## ZrO₂–Rh₃Ta interface
ML-r2SCAN results
remark: a learned potential made the glass; this method failed a lab check
effective work function: 4.44 eV